Estimates, from a fitted model

compound | ML-estimated enthalpy of formation [eV atom⁻¹]
In6Co9Rh2As2 = -0.12
FeB2O4 = -2.39
Li2Gd10MgHgTe18 = -1.44
Hf5N3 = -1.59
ZrTi3F16 = -3.58
NiMoO3 = -1.69
Ag12Sb4S13 = -0.21
SrHgI4 = -1.08